Estimated by a model fitted to DFT

formula; symmetry; case; method; migration barrier [eV]
BAs; F-43m; Ta migration by the interstitial mechanism, zinc-blende, charge 0; surrogate DFT-r2SCAN; 2.61
cuprite cuprous oxide; Pn-3m, cubic; migration of the bromine interstitial, charge state +1; ML-predicted DFT-r2SCAN; 0.46
ZrO2; P42/nmc; N migration by the interstitial mechanism, tetragonal, charge -1; estimated DFT-r2SCAN; 1.11
SnO; P4/nmm; Fe migration by the interstitial mechanism, tetragonal, charge +3; ML-estimated DFT-r2SCAN; 0.76
wurtzite beryllium oxide; P63mc, hexagonal; migration of the phosphorus interstitial, charge state -1; estimated DFT-r2SCAN; 1.51
bixbyite scandium oxide; Ia-3, cubic; migration of the sulfur interstitial, charge state 0; ML-predicted DFT-r2SCAN; 1.46
fluorite-type calcium fluoride; Fm-3m, cubic; migration of the indium interstitial, charge state +3; ML-DFT-r2SCAN; 2.39
zinc-blende ZnTe; F-43m, cubic; migration of the arsenic interstitial, charge state 0; ML-DFT-r2SCAN; 0.34
bixbyite yttrium oxide; Ia-3, cubic; vacancy-mediated chlorine diffusion on the oxygen sublattice, charge state +1; estimated DFT-r2SCAN; 2.76
rock-salt magnesium oxide; Fm-3m, cubic; migration of the cadmium interstitial, charge state +2; ML-predicted DFT-r2SCAN; 0.95
zircon-type ZrSiO4; I41/amd, tetragonal; migration of the zinc interstitial, charge state 0; estimated DFT-HSE06; 0.39
diamond-cubic carbon; Fd-3m, cubic; migration of the palladium interstitial, charge state +2; ML-estimated DFT-r2SCAN; 3.31
monoclinic hafnium oxide; P21/c, monoclinic; migration of the silicon interstitial, charge state +2; ML-DFT-r2SCAN; 2.7
InGaZnO4; P2/m; He migration by the interstitial mechanism, ordered crystalline, charge +2; ML-DFT-r2SCAN; 1.18
β-silicon nitride; P63/m, hexagonal; migration of the manganese interstitial, charge state +1; surrogate DFT-r2SCAN; 0.31
zinc-blende ZnS; F-43m, cubic; migration of the lutetium interstitial, charge state +3; ML-DFT-HSE06; 1.45
4H-silicon carbide; P63mc, hexagonal; vacancy-mediated zirconium diffusion on the silicon sublattice, charge state +4; surrogate DFT-r2SCAN; 4.14
β-gallium oxide; C2/m, monoclinic; migration of the palladium interstitial, charge state +3; ML-predicted DFT-r2SCAN; 0.81
ordered zinc-blende Si0.5Ge0.5; F-43m, cubic; migration of the ruthenium interstitial, charge state +2; ML-estimated DFT-HSE06; 1.38
zinc-blende indium phosphide; F-43m, cubic; vacancy-mediated manganese diffusion on the indium sublattice, charge state +1; estimated DFT-r2SCAN; 2.03
wurtzite aluminum nitride; P63mc, hexagonal; migration of the silver interstitial, charge state 0; ML-estimated DFT-HSE06; 0.46
rhombohedral yttrium oxyfluoride; R-3m, rhombohedral; migration of the tin interstitial, charge state +4; surrogate DFT-r2SCAN; 2.44
rutile titanium dioxide; P42/mnm, tetragonal; migration of the cobalt interstitial, charge state +1; ML-DFT-r2SCAN; 0.94
bcc tungsten; Im-3m, cubic; vacancy-mediated strontium diffusion on the tungsten sublattice; ML-estimated DFT-r2SCAN; 2.24